Task: estimate the ML-r2SCAN result for YbIn (I41/amd).
Answer: transverse acoustic velocity 1.7 km s⁻¹

Task: estimate the ML-r²SCAN+rVV10 result for intermetallic PtAgBi6 (R-3).
Answer: transverse acoustic velocity 0.99 km s⁻¹

Task: estimate the ML-r2SCAN result for the manganese carbide Mn3C (Cmcm).
Answer: transverse acoustic velocity 3.5 km s⁻¹

Task: estimate the ML-r2SCAN result for the yttrium iridium tin silicide Y2Ir4SnSi3 (P-4m2).
Answer: transverse acoustic velocity 2.4 km s⁻¹

Task: estimate the ML-r²SCAN+U result for AcSbO4 (C2/c).
Answer: transverse acoustic velocity 2.7 km s⁻¹

Task: estimate the ML-r2SCAN result for CsPO3 (P-421c).
Answer: transverse acoustic velocity 1.7 km s⁻¹

Q: What does ML-r²SCAN+rVV10 give for Sr2Se2S5 (P-1)?
A: The transverse acoustic velocity is 1.9 km s⁻¹.

Task: estimate the ML-r2SCAN result for intermetallic TiAu4In (C2).
Answer: transverse acoustic velocity 1.5 km s⁻¹

Q: What does ML-r2SCAN give for intermetallic Pr2Zn6Sn3 (P-62m)?
A: The transverse acoustic velocity is 2.4 km s⁻¹.

Task: estimate the ML-r2SCAN result for intermetallic TaNiRuPt (Pmmm).
Answer: transverse acoustic velocity 3.0 km s⁻¹

Q: What does ML-r2SCAN give for NbAl2C3 (P-3m1)?
A: The transverse acoustic velocity is 5.4 km s⁻¹.

Q: What does ML-r2SCAN give for intermetallic CaCr7Sn8Pd48 (P4/mmm)?
A: The transverse acoustic velocity is 2.3 km s⁻¹.

Q: What does ML-r2SCAN give for the strontium gold phosphide SrAu6P4 (P-6m2)?
A: The transverse acoustic velocity is 1.3 km s⁻¹.

Task: estimate the ML-r2SCAN result for Sr3Fe2C2 (Immm).
Answer: transverse acoustic velocity 2.4 km s⁻¹

Task: estimate the ML-r2SCAN result for intermetallic Zr5FeRu2 (I4/mmm).
Answer: transverse acoustic velocity 2.7 km s⁻¹

Task: estimate the ML-r2SCAN result for LaMn2GeN (Cmcm).
Answer: transverse acoustic velocity 3.2 km s⁻¹

Q: What does ML-r2SCAN give for intermetallic Nb4NiCu (I422)?
A: The transverse acoustic velocity is 2.7 km s⁻¹.

Task: estimate the ML-r²SCAN+rVV10 result for Mn3Se2S (P-3m1).
Answer: transverse acoustic velocity 2.7 km s⁻¹

Q: What does ML-r2SCAN give for Ba2ScAl2 (P4/mbm)?
A: The transverse acoustic velocity is 2.1 km s⁻¹.

Task: estimate the ML-r2SCAN result for Ni6Te2O13 (R3).
Answer: transverse acoustic velocity 3.5 km s⁻¹

Q: What does ML-r²SCAN+rVV10 give for Cd3Hg2SeS4 (I-4m2)?
A: The transverse acoustic velocity is 1.5 km s⁻¹.

Task: estimate the ML-r2SCAN result for CaAu2Se4O16 (P2/c).
Answer: transverse acoustic velocity 1.9 km s⁻¹

Q: What does ML-r2SCAN give for intermetallic Sc3Pd4Al2 (C2/m)?
A: The transverse acoustic velocity is 2.4 km s⁻¹.

Task: estimate the ML-r2SCAN result for intermetallic Ca2AuZn3 (Cm).
Answer: transverse acoustic velocity 1.9 km s⁻¹